Output of a DFT surrogate for real and hypothetical materials (not simulated directly):

When Na₇CuCd₈F₃₂ (sodium copper cadmium fluoride) (#97) is calculated with ML-PBE0, the estimated E_g is 3.02 eV. When Lu₃YO₆ (lutetium yttrium oxide) (#146) is calculated with ML-HSE06, the estimated E_g is 5.90 eV. When Mg3Si2Bi2Te4Pb (P21/c) is calculated with ML-HSE06, the estimated E_g is 0.93 eV. When TlInCl₂ (thallium indium chloride) (#99) is calculated with ML-HSE06, the estimated E_g is 2.01 eV. When TlAg2AuBr8 (P-1) is calculated with ML-HSE06, the estimated E_g is 1.04 eV. When LiAgFe2S4 (P-1) is calculated with ML-HSE06+D3, the estimated E_g is 1.98 eV. We ran ML-HSE06 on Ba2MnTiO5 (Cmc21) and found that its estimated E_g is 3.35 eV. When KRb₇NaMg₄BiCl₂₀ (#160) is calculated with ML-HSE06, the estimated E_g is 4.90 eV. We ran ML-DD-r2SCANH with spin-orbit coupling on NbOI2 (C2) and found that its estimated E_g is 1.78 eV. We ran ML-HSE06+D3 on NaW₂O₄F₅ (#13) and found that its estimated E_g is 5.08 eV. We ran ML-HSE06 on Ca4YW3O12 (P-31m) and found that its estimated E_g is 0.91 eV. We ran ML-HSEsol on TlAl₃S₄ (thallium aluminum sulfide) (#156) and found that its estimated E_g is 1.62 eV.